compound  symmetry  method  result
Sc9AlZn4In2Rh2  No. 189  ML-r2SCAN  bare plasma frequency ωpl 2.7 eV
AcAl2Fe28Pd7Rh7  No. 156  ML-r2SCAN  bare plasma frequency ωpl 3.2 eV
ZrCuZn11  P-1  ML-r2SCAN  bare plasma frequency ωpl 4.7 eV
Y3Rh4In4  No. 71  ML-r2SCAN  bare plasma frequency ωpl 3.4 eV
Ba3BiAs4  No. 92  ML-r²SCAN, from the Fermi surface  mean free-carrier plasma frequency ωpl 1.7 eV
TiTa2N5  No. 63  ML-r2SCAN  bare plasma frequency ωpl 2.4 eV
Sc4Ti3Co2Sn3Pt5  Pmm2  ML-r2SCAN  bare plasma frequency ωpl 1.7 eV
YScNi  No. 12  ML-r2SCAN  unscreened plasma frequency ωp from the r²SCAN functional 2.5 eV
MgNi2AgSn2  Cmmm  ML-r2SCAN  bare plasma frequency ωpl 5.0 eV
Zr3Al5Ge4  No. 58  ML-r2SCAN  bare plasma frequency ωpl 3.6 eV
NbMnRh6  No. 123  ML-r2SCAN  bare plasma frequency ωpl 4.7 eV
AgV2Pt9  P4/mmm  ML-r2SCAN  bare plasma frequency ωpl 3.8 eV
Rh5Pt2  No. 12  ML-r2SCAN  bare plasma frequency ωpl 7.5 eV
Ti18Pt6W4C19  No. 157  ML-r2SCAN  unscreened plasma frequency ωp from the r²SCAN functional 2.5 eV
Zr2NbAu6  P6/mmm  ML-r2SCAN  bare plasma frequency ωpl 4.0 eV
Hf2Ga  No. 139  ML-r2SCAN  bare plasma frequency ωpl 4.4 eV
Li2Mg2Ga  No. 63  ML-r2SCAN  bare plasma frequency ωpl 5.4 eV
AgSnGe2Te4  No. 71  ML-r²SCAN+rVV10  bare plasma frequency ωpl 3.9 eV
ScNiV4  No. 216  ML-r2SCAN  bare plasma frequency ωpl 2.9 eV
Cr3RhIr4  I4/mmm  ML-r2SCAN  bare plasma frequency ωpl 5.0 eV
Hf8Co16Ni7Ag  No. 164  ML-r2SCAN  bare plasma frequency ωpl 2.1 eV
V2Rh9Zn  No. 123  ML-r2SCAN  bare plasma frequency ωpl 4.8 eV
Ac3Mg2Nb6Ge7B9  No. 189  ML-r2SCAN  bare plasma frequency ωpl 2.5 eV
BaTa5O8  No. 83  ML-r²SCAN, from the Fermi surface  mean free-carrier plasma frequency ωpl 2.5 eV
BaMgAu2  No. 166  ML-r2SCAN  unscreened plasma frequency ωp from the r²SCAN functional 4.7 eV
Pd2Au6Al  No. 12  ML-r2SCAN  bare plasma frequency ωpl 6.3 eV
NaNdPdPt3  R3m  ML-r²SCAN+rVV10  bare plasma frequency ωpl 4.0 eV
Nb2O3  No. 11  ML-r²SCAN, from the Fermi surface  mean free-carrier plasma frequency ωpl 1.9 eV
CaBi2PuO8  No. 65  ML-r2SCAN  bare plasma frequency ωpl 1.6 eV
Cr3Ni3Pd  P4/mmm  ML-r2SCAN  bare plasma frequency ωpl 3.1 eV
HfNb2Cr8Al  No. 160  ML-r2SCAN  bare plasma frequency ωpl 3.5 eV
Mg3Zn2  Pmn21  ML-r2SCAN  bare plasma frequency ωpl 6.2 eV